A machine-learned model estimated all of the following values to approximate the stated functional; they are not calculations or measurements. Some random noise has been added.

For a system consisting of an interstitial Pd atom at the boundary between Si(110) and a film of Ca (remark: an idealized interface), the estimated r2SCAN segregation energy (minimum dopant energy over interface sites minus its energy within the semiconductor) is -2.7 eV.
For the best-site segregation energy of an interstitial C atom at the interface between PdAs2 (relaxed from COD 9012346) and Si(001) (remark: an idealized interface), estimated r2SCAN yields -1.8 eV.
If you need the minimum segregation energy (interface minus semiconductor interior, at the most favourable site) for the H interstitial where amorphous Al0.9Mg0.1O1.45 meets SiGe(001) (remark: an idealized interface; a learned potential made the glass), estimated r2SCAN gives -1.1 eV.
The estimated r2SCAN prediction for the segregation energy (best interface site versus semiconductor bulk, negative values favour pile-up) of the Al interstitial at the Si(111) face beneath a layer of Zr5Ge3 (remark: an idealized interface) is -3.0 eV.
For reference, the estimated r2SCAN segregation energy (minimum dopant energy over interface sites minus its energy within the semiconductor) for interstitial Ta sitting between the ScSi film and the SiGe(110) surface (remark: an idealized interface) is about -2.2 eV.
The estimated r2SCAN segregation energy (negative when the best interface site is more stable than a site inside the semiconductor) for Mo at an interstitial site at the junction of La and Si(110) (remark: an idealized interface) is -2.10 eV.
Note on one N atom in place of a host Si atom at the buried interface of WC-covered Si(001) (remark: an idealized interface): segregation energy with estimated r2SCAN is -2.8 eV.
Based on estimated r2SCAN, the segregation energy (negative when the best interface site is more stable than a site inside the semiconductor) for the Co_i defect at the boundary between Si(110) and a film of TiCu2Al (remark: an idealized interface) is estimated at -1.7 eV.
With exchange and correlation described by estimated r2SCAN, the interface segregation energy (referenced to the dopant inside the semiconductor, negative if the best interface site attracts it) for substitutional Mg where BaSi meets Ge(111) (remark: an idealized interface) is -1.40 eV.
The estimated r2SCAN functional places the dopant segregation energy (positive if the dopant prefers the semiconductor interior to every interface site) for a single Al atom replacing Si at the interface that Si(110) forms with Sr5Ge3 (remark: an idealized interface) at -1.6 eV.
With the estimated r2SCAN functional, the interfacial segregation energy (energy at the preferred interface site, taking the semiconductor interior as zero) for an interstitial Au atom at the Si(001) face beneath a layer of NbIr (remark: an idealized interface) works out to about -2.1 eV.
With estimated r2SCAN, the bulk-to-interface segregation energy for substitutional Ga at the interface of Ge(001) with an overlayer of Ru (remark: an idealized interface) is -0.54 eV.
Question: For IrO2 on Ge(001) with the B_Ge substitutional defect at the interface (remark: an idealized interface), what is the interfacial segregation energy (energy at the preferred interface site, taking the semiconductor interior as zero) in estimated r2SCAN? Answer: about -1.5 eV.
The energy of segregation (dopant at the optimal interface site minus dopant in the semiconductor) that estimated r2SCAN assigns to an interface between TaSi2 (CrSi2 type) and Ge(111) containing Se on a host lattice site (remark: an idealized interface) is -2.3 eV.
Within the estimated r2SCAN approximation, the segregation energy (dopant energy at the best interface site minus that inside the semiconductor) for a single H interstitial at the interface of Mg on Si(110) (remark: an idealized interface) takes the value -1.4 eV.
The estimated r2SCAN prediction for the energy of segregation (dopant at the optimal interface site minus dopant in the semiconductor) of an extra W atom between lattice sites located at the SiGe(001)/amorphous Ca0.8Ge0.2O1.2 boundary (remark: an idealized interface; a learned potential made the glass) is about -0.01 eV.
